Estimates, from a fitted model

For each compound: ML-estimated elastic constant C11 [GPa]; ML-estimated bulk modulus [GPa]
Co2Rh = 310 211
cobalt monocarbide (CoC) = 380 267
Rh0.85Ge0.15 = 350 246
Tl3AsTe3 = 27 18.0